Surrogate-model predictions

crystal & symmetry & case & theory & binding energy (positive if they attract) (Fermi level at mid-gap) [eV] \\
\hline
monoclinic HfO2 & P21/c & Si on Hf's site next to Si on O's site & ML-HSE06 & 3.35 \\